Surrogate-model predictions

Compound	Theory	Remark	Interfacial work of separation [J/m^2]
Ru (0001) in contact with RuSi (110) (caesium chloride type)	ML-estimated r²SCAN+rVV10	this method has passed no lab check, and failed one on pairs that react	4.81
I4/m Ti5Te4(110) on P6/mmm HfB2(10-11)	ML-estimated r²SCAN+rVV10	-	1.44